## LaMnGe$_2$ (space group Cmcm, No. 63), neutral germanium vacancy, Ge-rich
ML-DFT (r2SCAN) results
formation energy: 1.32 eV

## Ca$_3$Ti$_{16}$O$_{23}$ (space group Cmmm, No. 65), neutral oxygen vacancy, O-rich
ML-DFT (r2SCAN) results
formation energy: 5.82 eV

## Cd$_3$V$_2$O$_8$ (space group Cmce, No. 64), neutral cadmium vacancy, Cd-rich
ML-DFT (r2SCAN) results
formation energy: 6.04 eV

## Ta$_9$NO$_{25}$ (space group I$\bar{4}$, No. 82), neutral oxygen vacancy, O-rich
ML-DFT (r2SCAN) results
formation energy: 1.75 eV

## Li$_3$Ti$_{12}$Cu$_2$C$_8$N (space group Cmcm, No. 63), neutral carbon vacancy, C-rich
ML-DFT (r2SCAN) results
formation energy: 2.31 eV

## Na$_2$ScInS$_4$ (space group R$\bar{3}$m, No. 166), neutral indium vacancy, In-rich
ML-r²SCAN+rVV10 results
formation energy: 5.13 eV

## UMoNb$_2$C$_4$ (space group P2/m, No. 10), neutral carbon vacancy, C-rich
ML-DFT (r2SCAN) results
formation energy: 0.56 eV

## TiMoN2 (space group R-3m), neutral N vacancy, N-rich
ML-DFT-PBEsol results
formation energy: 0.94 eV

## Mg$_5$Si$_8$O$_{21}$ (space group C2/c, No. 15), neutral oxygen vacancy, O-rich
ML-DFT (r2SCAN) results
formation energy: 5.58 eV

## Ni$_3$Ga$_2$Si$_3$O$_{12}$ (space group Ia$\bar{3}$d, No. 230), neutral nickel vacancy, Ni-rich
ML-DFT (r2SCAN) results
formation energy: 4.75 eV

## CaMg8Cu4 (space group I4/mmm), neutral Cu vacancy, Cu-rich
ML-DFT (r2SCAN) results
formation energy: 0.83 eV

## K3HgRu4O12 (space group P-6m2), neutral O vacancy, O-rich
ML-DFT (r2SCAN) results
formation energy: 1.97 eV